cubic CdRh$_{2}$S$_{4}$ [#227] / ML-r²SCAN + SOC / valence spin splitting coefficient α 0.0000 eV Å
tetragonal Sm$_{2}$Ni$_{2}$O$_{5}$ [#84] / ML-r²SCAN+U / highest phonon frequency 648 cm-1